Estimated by a model fitted to DFT

ML-estimated HSE06 gives the Re_Zr-Sc_Zr pair in monoclinic ZrO2 (remark: shallow levels aren't counted) a transition level for +2/+1 relative to the VBM of 2.36 eV.

ML-estimated HSE predicts that Te incorporated on the Si sublattice adjacent to a vanadium interstitial in 3C-SiC (remark: shallow levels aren't counted) has a (3+/2+) level relative to the valence band maximum of 0.85 eV.

ML-predicted HSE06 gives Si substituting for Ga beside a Re_Ga substitution in wurtzite GaN (space group P63mc) (remark: shallow levels aren't counted) a (+3/+2) level measured from the valence band maximum of 1.1 eV.

ML-predicted HSE06 gives the K_i-Na_i pair in alpha-quartz SiO2 (space group P3221) (remark: shallow levels aren't counted) a thermodynamic charge transition level (+2/0) from the valence band of 5.13 eV.

estimated HSE06 predicts that a complex of the Zn_Si substitutional defect and an interstitial K atom at nearest-neighbour separation in silicon (remark: shallow levels aren't counted) has a ε(0/-1) above the valence band maximum of 0.33 eV.

ML-estimated HSE06 predicts that K on Hf's site next to Te on O's site in monoclinic HfO2 (space group P21/c) (remark: shallow levels aren't counted) has a position of the -1/-3 level above the VBM of 3 eV.

surrogate HSE06 predicts that a single Ni interstitial in the first coordination shell of the Li-on-Al substitution in wurtzite AlN (remark: shallow levels aren't counted) has a thermodynamic +1/0 level above the valence band of 0.9 eV.

surrogate HSE06 predicts that the Cl_Te-Co_i pair in ZnTe (space group F-43m) (remark: shallow levels aren't counted) has a +2/0 level, VBM-referenced of 1.34 eV.